Learned estimates of DFT results for materials that may not exist (not simulated directly)

Calculations on a Co (0001) contact to ZrNCl monolayer with ML-r2SCAN+rVV10 yield a unrelaxed work of separation of 0.34 J/m². With ML-r2SCAN+rVV10, we obtain for a Sb (0001) contact to PtTe₂ monolayer a unrelaxed work of separation of 0.31 J/m². With ML-r2SCAN+rVV10, we obtain for monolayer BiOI on Pt(111) a unrelaxed work of separation of 0.61 J/m². With ML-r2SCAN+rVV10, we obtain for an Os (101̄0) contact to MoSi₂N₄ monolayer a unrelaxed work of separation of 0.54 J/m². With ML-r2SCAN+rVV10, we obtain for a Rh (110) contact to MoS₂ monolayer a unrelaxed work of separation of 1.90 J/m². Calculations on monolayer MoTe2 on AuIn2(111) with ML-r2SCAN+rVV10 yield a unrelaxed work of separation of 0.46 J/m². With ML-r2SCAN+rVV10, we obtain for a TiN (110) contact to PtSe₂ monolayer a unrelaxed work of separation of 1.72 J/m². Calculations on a HfTe₂ contact to Sb₂Te₃ monolayer with ML-r2SCAN+rVV10 yield a unrelaxed work of separation of 0.25 J/m². With ML-r2SCAN+rVV10, we obtain for an Ir (111) contact to PtS₂ monolayer a unrelaxed work of separation of 1.78 J/m². Calculations on a NbS₂ contact to MoS₂ monolayer with ML-r2SCAN+rVV10 yield a unrelaxed work of separation of 0.32 J/m². Calculations on monolayer GaSe on Ag(111) with ML-r2SCAN+rVV10 yield a unrelaxed work of separation of 0.50 J/m². With ML-r2SCAN+rVV10, we obtain for monolayer h-BN on Mg(10-10) a unrelaxed work of separation of 0.20 J/m². Calculations on an Al (110) contact to SnO monolayer with ML-r2SCAN+rVV10 yield a unrelaxed work of separation of 0.63 J/m². With ML-r2SCAN+rVV10, we obtain for monolayer arsenene on Au(110) a unrelaxed work of separation of 1.00 J/m². Calculations on an Ag (110) contact to GaSe monolayer with ML-r2SCAN+rVV10 yield a unrelaxed work of separation of 0.53 J/m². Calculations on a Nb₂CS₂ contact to MoSSe monolayer (S side down) with ML-r2SCAN+rVV10 yield a unrelaxed work of separation of 0.35 J/m².